Approximate values from a learned model for real and hypothetical materials:

With ML-r2SCAN, we obtain for Ga5LiN4 [P-42m] a cohesive energy of 4.00 eV/atom.
Calculations on P3Rb5Si [Fmmm] with ML-r²SCAN+rVV10 shifted to the HSE06 gap yield a birefringence at 589 nm of 0.68.